About these data: all values are estimated by a machine-learned model of the named method and are neither calculated nor measured. Some random noise has been added.

Using ML-r2SCAN+rVV10, we find that the work of separation (relaxed, with the impurity staying on whichever surface gives the lower energy) for Pt(111) on corundum-type Al2O3(0001) with a sheet density of 5.1e14 B atoms per cm² between them (remark: this method failed a lab check: a work of adhesion's change between two substrates) is 2.6 J/m².
We consider a layer of Al(111) on a substrate of B-ended HfB2(0001) (aluminium diboride structure) with 1.2e15 O atoms per square centimetre sandwiched between them (remark: this method has passed no lab check, and failed one on pairs that react), for which the ML-r2SCAN+rVV10 separation energy per unit area (after relaxation, impurity kept on the side that minimizes the energy) is 1.7 J/m².
Using ML-r2SCAN+rVV10, we find that the relaxed work of separation (impurity left on the energetically preferred surface) for the Al3Sc(111)/ZrC(001) (rock salt structure) interface after the addition of 6.8 Mn atoms per square nanometre (remark: this method has passed no lab check, and failed one on pairs that react) is 3.44 J/m2.
The work of adhesion (energy per area to part the interface into relaxed surfaces, leaving the impurity where the energy is lower) obtained with ML-r2SCAN for Au(111) in contact with bixbyite-type Sc2O3(110) across an interface containing a sheet density of 2.9e14 H atoms per cm² (remark: not checked against measurements) is 0.38 J/m2.
Modelling the Ag(001)/TaN(10-10) (tungsten carbide structure) boundary decorated with a sheet density of 1.1e15 Cl atoms per cm² (remark: not checked against measurements) with ML-r2SCAN, one finds that the relaxed separation energy per unit area is 0.59 J/m2.
ML-r2SCAN+rVV10 predicts the relaxed film-substrate work of separation for Mo-ended Mo2B(001) (CuAl2 structure) covered first with 5.4e14 Si atoms per square centimetre and then with Y(0001) (remark: this method has passed no lab check, and failed one on pairs that react) to be 3.8 J/m2.
For the Co(0001)/quartz-type SiO2(0001) interface after the addition of Cl at a dose of 8.1e14 cm^-2 (remark: not checked against measurements), ML-r2SCAN gives the relaxed work of separation (cost per unit area of detaching the film, with the impurity on the more favourable face) as about 0.15 J/m2.
For TiN(001) on Ti-ended TiB2(0001) (aluminium diboride structure) with 4.2 atoms/nm² of O where the two meet (remark: not checked against measurements), we find the ML-r2SCAN relaxed film-substrate work of separation to be 1.23 J/m2.
Checked the ML-r2SCAN+rVV10 work of separation (relaxed, with the impurity staying on whichever surface gives the lower energy) for the CuAu(101)/SnO2(101) (rutile structure) interface with 4.4e14 atoms/cm² of H (remark: this method failed a lab check: a work of adhesion's change between two substrates) and got 0.7 J/m2.
Entry for Cu(001) on ζ-Fe2N-type V2C(111) with Zr at 0.14 monolayer coverage between them (remark: not checked against measurements): ML-r2SCAN interfacial work of separation = 3.2 J/m2.
Entry for the Ir(001)/ruthenium diboride-type RuB2(110) stack with 1.3e15 Cl atoms per square centimetre between the layers (remark: not checked against measurements): ML-r2SCAN relaxed film-substrate work of separation = 1.3 J/m².
With ML-r2SCAN, the impurity-modified work of separation for TiAl(101) on Ta2C(01-12) (anti-CdI2 structure) with F impurities at 1.3e15 cm⁻² between them (remark: not checked against measurements) is 0.9 J/m2.
In the case of the Sn(100)/ZrO2(110) (polar orthorhombic hafnia structure) interface after the addition of C at 0.50 monolayer coverage (remark: this method failed a lab check: a work of adhesion's change between two substrates), the film-substrate work of separation (including relaxation, with the impurity remaining on the surface where it is more stable) from ML-r2SCAN+rVV10 is 0.4 J/m².
